Estimated by a model fitted to DFT

| Crystal | Space group | System | Theory | Remark | Result |
|---|---|---|---|---|---|
| crystalline InGaZnO4, with Ga and Zn ordered in rows | - | Al_Zn substitutional defect immediately neighbouring the Zn_Ga substitutional defect | ML-HSE06 | - | energy released by the reaction Al_Zn(+1) + Zn_Ga(-1) → Al_Zn–Zn_Ga(0) 0.44 eV |
| GaSb | F-43m | Ca_int^+2, zinc-blende | ML-predicted r2SCAN | - | migration enthalpy 1.3 eV |
| cubic BAs | F-43m | Mn on B's site next to Sr on B's site | ML-HSE06 | - | binding energy associated with Mn_B(0) + Sr_B(+1) → Mn_B–Sr_B(+1) 0.41 eV |
| ZrO2 | - | interstitial W atom, q = +2, tetragonal | ML-predicted HSE06 | - | activation energy for migration 2.3 eV |
| wurtzite GaN | - | Sn_Ga substitutional defect directly beside Hf at a site normally held by Ga | ML-HSE06 | shallow levels aren't counted | position of the +2/+1 level above the VBM 3.09 eV |
| zinc-blende GaAs | F-43m | first-neighbour pair formed by substitutional Si on the Ga site and Li on the Ga sublattice | estimated HSE06 | - | neutral-state association energy 1.69 eV |
| h-BN | - | indium replacing a boron atom next to oxygen substituting for nitrogen | surrogate HSE06 | - | pair binding energy at total charge +1 1.55 eV |
| 4H-SiC | - | 1NN complex of Be occupying one Si site with the Li_i defect | estimated HSE06 | shallow levels aren't counted | 0/-1 level below the conduction band minimum 2.65 eV |
| bulk 2H-MoS2 | - | nearest-neighbor pair of W at a Mo site and Mg replacing a Mo atom | estimated HSE06 | - | binding energy of the -1 complex 0.03 eV |
| diamond-cubic Ge | - | P replacing a Ge atom next to S in place of one Ge atom | ML-HSE06 | - | binding energy (positive if they attract) (between neutral defects) 0.92 eV |
| α-Al2O3 | - | S occupying one O site in the first coordination shell of Be occupying one Al site | ML-estimated HSE06 | shallow levels aren't counted | 0/-1 charge-state transition energy above the VBM 2.43 eV |
| monoclinic HfO2 | - | Na_Hf-Sn_Hf pair | ML-predicted HSE06 | - | binding energy of the -5 complex -0.96 eV |
| hexagonal La2O3 | - | 1NN complex of Hf occupying one La site with the Be_i defect | estimated HSE06 | - | energy gain upon Hf_La(+1) + Be_i(+2) → Hf_La–Be_i(+3) 0.31 eV |
| zincblende SiGe | - | complex formed by a vanadium interstitial and substitutional P on the Ge site, compositionally ordered alloy | estimated hybrid DFT (HSE06) | - | complex binding energy (positive = bound) for P_Ge¹⁺ + vanadiumᵢ⁰ ⇌ (P_Ge-vanadiumᵢ)¹⁺ 0.25 eV |
| hafnon (HfSiO4) | - | 1NN complex of Na at an interstitial site with the Ni interstitial | ML-HSE06 | - | binding energy in the neutral charge state 1.15 eV |
| zincite (ZnO) | - | interstitial N with a vacancy left by a missing Zn atom as its nearest neighbour | ML-HSE06 | - | binding energy associated with v_Zn(-1) + N_i(+1) → v_Zn–N_i(0) 3.44 eV |
| NiSi | Pnma | In migration by the vacancy mechanism, orthorhombic, on Ni's site, paired with a vacancy of Ni | estimated r2SCAN | - | migration barrier 2.45 eV |
| Sc2O3 | - | 0 state of Co on interstitial sites, bixbyite | ML-r2SCAN | - | migration barrier 0.84 eV |
| Hf0.5Zr0.5O2 in hafnia's polar orthorhombic form, with Hf and Zr in alternate (001) planes | - | one Cu atom in an interstitial position and the Ge_Hf substitutional defect side by side | ML-HSE06 | - | pair binding energy at total charge -1 1.06 eV |
| diamond (C) | - | F_C-K_i pair | surrogate HSE06 | - | charge-conserving binding energy for F_C(-2) + K_i(+1) → F_C–K_i(-1) 5.09 eV |
| beta-Ga2O3 | C2/m | Ti_Ga-H_i pair | surrogate HSE06 | - | binding energy (positive if they attract) (Ti_Ga(0) + H_i(+1) → Ti_Ga–H_i(+1)) 0.02 eV |
| bixbyite In2O3 | - | N in interstitial configuration carrying total charge +1 | ML-estimated r2SCAN | - | migration barrier 1.75 eV |
| litharge-type SnO | - | interstitial Te atoms carrying total charge +2 | ML-predicted HSE06 | - | activation energy for migration 0.95 eV |
| In0.5Ga0.5As, with In and Ga in alternate (001) planes (the real alloy is mostly random) | - | Na at a site normally held by Ga next to Si on the Ga sublattice | ML-estimated HSE06 | shallow levels aren't counted | 0/-1 charge-state transition energy above the VBM 0.02 eV |